Please note that all values here are machine-learned estimates of the indicated method's results, not actual calculations or measurements. Some random noise has been added.

In the case of a single Be4V defect in silicon after capturing a single Hf interstitial, the incremental binding energy (separate cluster and interstitial minus the combined complex, all neutral) from estimated HSE06 is about 2.72 eV.
Estimated HSE06 neutral binding energy (referenced to the two isolated neutral defects, positive if pairing is favoured) for a single Zr atom replacing Al adjacent to the Ni_Al substitutional defect in θ-Al2O3: 0.8 eV.
[estimated r2SCAN] The impurity-modified work of separation for Sn(100)/LiTaO3(11-20) (lithium niobate structure) with 13.9 atoms/nm² of C between film and substrate (remark: not checked against measurements) is about 0.2 J/m2.
For reference, the estimated r2SCAN interfacial segregation energy for Sc at an interstitial site at the boundary between SiGe(001) and a film of MoIr3 (remark: an idealized interface) is -3.1 eV.
Density functional theory with estimated HSE06 puts the defect binding energy (pair and separate parts all uncharged, positive means bound) for Mn occupying one Ge site and a substitutional Y atom on neighbouring sites in Ge (Fd-3m) at 1.83 eV.
Estimated HSE06 predicts the neutral binding energy (referenced to the two isolated neutral defects, positive if pairing is favoured) for substitutional Ag next to the Fe-on-Ge substitution in germanium to be -0.02 eV.
In this work, the work of adhesion (energy per area to part the interface into relaxed surfaces, leaving the impurity where the energy is lower) for an interface holding F at a coverage of 1/2 ML between Au(111) and W2C(111) (ζ-Fe2N structure) (remark: this method has passed no lab check, and failed one on pairs that react) at the estimated r2SCAN+rVV10 level is 0.84 J/m2.
What does estimated r2SCAN give for the best-site segregation energy of Sc at an interstitial site sitting between the La (fcc) film and the SiGe(001) surface (remark: an idealized interface)? -2.30 eV.
We report the estimated HSE06 pairwise binding energy for the 1NN complex of one Fe atom in place of a host Ge atom with Sr on the Ge sublattice in SiGe (remark: all defects neutral) as 1.01 eV.
The entry for the B interstitial immediately neighbouring La on the Si sublattice in Si (remark: all defects neutral) records the estimated HSE06 pair binding energy as about 3.6 eV.
For the pair binding energy (energy of the isolated neutral defects minus that of the neutral pair) of Fe at an interstitial site and a single Mo atom replacing Ge on neighbouring sites in quartz-type GeO2, estimated HSE06 yields about 3.6 eV.
According to estimated r2SCAN+rVV10, the work of separation for the Al3Sc(111)-on-WSi-ended W5Si3(110) (W5Si3 structure) interface carrying 6.7e14 N atoms per square centimetre (remark: this method has passed no lab check, and failed one on pairs that react) equals 2.3 J/m2.
